# Predictions of a model fitted to DFT for real and hypothetical materials (not calculations)

- FrP5(011) [Pmc2_1]: ML-r²SCAN+rVV10 ionization energy 3.85 eV
- GaBiSr2O6 [I4/m]: ML-r²SCAN, quasi-harmonic to first order mean linear thermal expansion at 300 K by r2SCAN 11.0 10⁻⁶/K
- Ba2TiZn6Pt5Rh2 [Pmm2]: ML-r2SCAN formation energy -0.67 eV/atom
- Fm-3m Cs2ZrCl6(100)/P4/nmm BaHBr(001) heterojunction: ML-r²SCAN+rVV10 with HSE06 band edges valence offset (film less substrate) -1.23 eV
- amorphous 75.4SiO2-9.3Sc2O3-7.7TiO2-7.7MgO (mol%): an ML model of a learned potential density 2.48 g/cm³
- amorphous 93.6HfO2-6.4Sc2O3 (mol%): ML-r2SCAN (remark: a learned potential made the glass) static dielectric constant 19.4
- SnHf4O9 [C2]: ML-r2SCAN hole mass 2.97 m_e
- R3m ZrCl2(0001) on top of Ibam Ba2ZnBi2(010): ML-r²SCAN+rVV10 (remark: this method failed a lab check) work of separation 0.33 J/m²